Estimated by a model fitted to DFT

| formula | functional | remark | ideal work of separation (W_sep) [J/m2] |
|---|---|---|---|
| Pm-3m HoMg(110) on Fd-3m ZrW2(110) | surrogate r2SCAN+rVV10 | - | 3.41 |
| Ti₅Al₂C₃(0001)/TlCl(110) | surrogate r2SCAN+rVV10 | this method failed a lab check: work of separation | 1.85 |
| NdOCl(001)/NaCl(100) | surrogate r2SCAN+rVV10 | - | 0.47 |
| P63/mmc Nb2AlC(0001) on F-43m BP(110) | surrogate r2SCAN+rVV10 | this method failed a lab check: work of separation | 3.59 |